Estimates for ideal, clean interfaces

{"compound": "Ru(0001) coating on SrMoO3(110)", "method": "estimated r2SCAN+rVV10", "remark": "this method has passed no lab check, and failed one on pairs that react", "work of separation [J/m²]": 2.3}